Rough figures, taken from calculations and perturbed at random

| formula | space group | system | theory | remark | result |
|---|---|---|---|---|---|
| cubic diamond (carbon) | - | Al–Al complex (Al_C–Al_C) | approximate HSE06 | - | binding energy E_b (positive if bound) for Al_C (q = -1) + Al_C (q = -1) → (Al_C–Al_C) (q = -2) -3.93 eV |
| gallium(III) arsenide | - | As–Si complex (As_Ga–Si_Ga) | approximate HSE06 | - | binding energy E_b (positive if bound) for As_Ga (q = +2) + Si_Ga (q = +1) → (As_Ga–Si_Ga) (q = +3) -0.16 eV |
| elemental silicon | - | Se–F complex (Se_Si–F_i) | approximate HSE06 | - | binding energy E_b (positive if bound) for Se_Si (q = +1) + F_i (q = -1) → (Se_Si–F_i) (q = 0) 1.1 eV |
| cubic yttrium(III) oxide | - | substitutional Si on the Y site (Si_Y) | approximate HSE06 | - | (+1/-1) charge transition level above the VBM 4.78 eV |
| wurtzite GaN | P63mc | Li on Ga's site next to Sc on Ga's site | approximate HSE06 | - | (-1/-2) charge transition level above the VBM 0.95 eV |
| baddeleyite-type hafnium dioxide | - | Zr–Li complex (Zr_Hf–Li_i) | approximate HSE06 | - | binding energy E_b (positive if bound) for Zr_Hf (q = 0) + Li_i (q = +1) → (Zr_Hf–Li_i) (q = +1) -0.11 eV |
| aluminium nitride | - | Ga–vacancy complex (Ga_Al–V_Al) | approximate HSE06 | Ga_Al–v_Al can rearrange into a lower defect; v_Al can rearrange into a lower defect | binding energy E_b (positive if bound) for p-type limit, E_F = E_v -0.47 eV |
| hafnium zirconate | Pc | Al–W complex (Al_Hf–W_Hf), ordered alloy structure | approximate HSE06 | some electrons of Al_Hf–W_Hf(-4) may be the host's own; Al_Hf–W_Hf(-4) may not be converged; some electrons of Al_Hf–W_Hf(-5) may be the host's own; Al_Hf–W_Hf(-5) may not be converged | (-4/-5) charge transition level above the VBM 5.61 eV |